Estimates, from a fitted model

For each compound: ML-estimated fundamental band gap [electron volts]; ML-estimated polycrystalline Young's modulus [GPa]; ML-estimated volume modulus [GPa]; ML-estimated linear thermal expansion coefficient [10⁻⁶/K]; ML-estimated formation energy [eV atom⁻¹]
Pb2Mg0.97Co0.03MoO6 (I4/m): 2.32 111 100 11.5 -1.92
Ag2 In1 Ir1 O4: 1.84 96 140 4.9 -0.92
Na1 Se2 Tb1: 2.96 63 41 17.4 -1.92
Ag3 Cl1 S1: 1.23 28.5 48 21.8 -0.29
C4 I2 O2 Zn1: 3.24 17.4 12 20.5 -0.37
In1.5Ga0.5SrSe4: 2.41 46.1 34 13.6 -1.16
Rb0.95Cs0.05SmS2: 3.64 66 44 15.5 -2.11
Er0.1Dy1.9C2N4O: 3.90 118 110 8.8 -1.40
Cd0.99Bi0.01O: 2.47 125 150 14.1 -1.32
AlP3N3Br9: 3.50 16.0 12 26.4 -0.64
S8 Sb1 V4: 0.41 86 63 13.8 -0.94
Ag5 P2 Rb1 Se8: 1.81 29.3 34 17.7 -0.32
CuGa0.33V0.67Te2: 0.45 56 43 11.3 -0.34
Y4GaGdSe9: 1.72 76 65 12.3 -1.89
C6 N11 Na3 Sc2: 3.76 64 53 16.7 -0.59
Sn0.99In0.02Ga0.0198Al0.0002Te: 0.26 55 36 18.7 -0.30
La1.37Bi0.63O3: 3.10 94 74 12.2 -2.92
Ca0.5Ge0.5Se (Fm-3m): 1.30 65 48 16.7 -1.22
Sm2.85Nd0.15Te4: 0.71 70 56 14.3 -1.67
Sb1.79Cu0.21S3: 1.27 40.0 29 16.2 -0.28
Gd0.62La0.38SbO4: 4.01 141 140 7.6 -2.66
CsY0.94Bi0.06ZnSe3: 2.28 40.8 26 20.4 -1.58
O1 Pr1 Sb1 Sr1: 1.43 81 62 13.7 -2.27
antimony pentasulfide (Sb2S5): 1.91 31.0 18 17.6 -0.21
Sr2.76Ca0.24Fe2Br2O5: 2.09 92 74 14.3 -2.48
K3La2As3: 1.06 42.1 32 19.9 -1.01
PrCuMnS3: 1.85 84 67 13.1 -1.42
F1 I1: 2.18 18.9 12 42.1 -0.87
CdCoO2: 2.00 139 160 12.1 -1.29
Sb0.827In0.21Ga0.79As0.173: 0.55 77 58 6.6 -0.22
Ba2 Li4 Mg1 N6 Si2 (C2/m): 3.48 137 90 12.8 -1.07
Br2 Cu1 Mg5 Mo1 O8: 2.60 84 62 10.8 -2.36